Learned estimates of DFT results for known or invented materials.

Calculations on monoclinic YLu4MoC6N15 [C2/m] with ML-r2SCAN shifted to the HSE06 gap yield a 589 nm birefringence of 0.64.
Calculations on monoclinic LaTeBr [P2_1/c] with ML-r2SCAN+rVV10 shifted to the HSE06 gap yield a maximum theoretical PV efficiency for a 0.5-micrometer-thick absorber (direct absorption only) of 11.2 %.
Calculations on orthorhombic FeTi2Pd8 [Pmmm] with ML-r²SCAN yield a DOS at the Fermi level of 0.458 per eV per atom.
Calculations on tetragonal NH4Br [P4/nmm] with ML-r2SCAN+rVV10 yield an effective mass of holes in the a–b plane of 2.72 m0.
Calculations on rhombohedral Ba10As5ClF4 [R-3m] with ML-r²SCAN yield an energy separation between the two highest valence bands of 0.001 eV.
With ML-r²SCAN, we obtain for tetragonal Pd2RuPt9 [P4/mmm] a g(E_F) of 1.40 per eV per atom.
With ML-PBE0, we obtain for MgSm2GeO6 [Pm] (remark: 4f levels left out) a predicted band gap with SOC of 6.51 eV.
With ML-r²SCAN, we obtain for trigonal YCa3Ga2 [P-3m1] a resistivity scaling figure of merit ρλ for the best axis of 26.7 ×10⁻¹⁶ Ω m².